Estimated by a model fitted to DFT

At the ML-estimated r2SCAN+rVV10 level, the cubic Mo₃Si(100)/trigonal CaZn₂P₂(0001) interface (remark: this method failed a lab check: work of separation) shows an ideal work of separation (W_sep) of 2.55 J m⁻².